compound  symmetry  method  electrical resistivity times electron MFP [×10⁻¹⁶ Ω m²]
Mg₂₁Ga₂Fe₇Pd₃Au₂₁  R3̄m  ML-r2SCAN meta-GGA  20.6
Mg4Pt2GaGe  P-4m2  ML-r2SCAN meta-GGA  18.5